interface between VSi2 and InAlAs2 (001) | ML-r²SCAN | interfacial energy σ: 1.68 J m-2
CuFeCr4O8 in R-3 | ML-r²SCAN (remark: without LO-TO splitting) | top zone-centre optical mode: 650 cm^-1